Zr3N2 [R-3m], (0001) surface by ML-RPBE => adsorption energy of CO by RPBE -2.78 eV
Ti-Nb-Mn-Co compound TiNbMnCo [P4mm] by ML-PBEsol => formation energy -0.27 eV/atom
CdO [P63mc], Cl on O's site by an ML model of the study of a defect (r2SCAN, against HSE06's band edges) (remark: further charges may be stable) => defect's formation energy in mid-gap, under the growth that favours it -0.92 eV
film of NiZr on ZrO$_2$ by ML-r2SCAN (remark: a learned potential made the glass; this method failed a lab check) => effective work function 3.72 eV
BeZnSi2P4 [I-4], interstitial H by an ML model of the study of a defect (r2SCAN, against HSE06's band edges) (remark: further charges may be stable) => defect's formation energy in mid-gap, under the growth that favours it 1.74 eV
MnMoO$_4$ (manganese molybdate) [P2/c] by ML-r2SCAN+U, with HSE06's ε∞ => static dielectric constant 17.7
MnPS$_4$ (2L) by ML-r2SCAN+rVV10 (remark: this method failed a lab check) => work of separation 0.256 J/m²
ZnBe2Se3 [Imm2], neutral Be vacancy, Be-rich by ML-r2SCAN => formation energy 3.84 eV
hexagonal ZnO (11$\bar{2}$0)/orthorhombic InGaN$_2$ (010) [wurtzite (10-10)] interface by ML-r2SCAN+rVV10 with HSE06 band edges => valence offset (film less substrate) -0.91 eV
Lu$_4$Zr$_{12}$Nb$_4$In$_3$O$_{20}$ [P6$_3$/mmc] by ML-r2SCAN => formation energy -2.73 eV/atom
P-3m1 Zr5Te6(10-11) on F-43m SiC(110) by ML-r2SCAN+rVV10 (remark: this method failed a lab check) => work of separation 1.55 J/m²
Ga20Cu6Ge9 [P21], (001) surface by ML-r2SCAN => surface energy 0.79 J/m2